RbLi2Al3Ge2Se6S3 (space group C2/m) | ML-r²SCAN+rVV10 | cohesive energy 3.9 eV/atom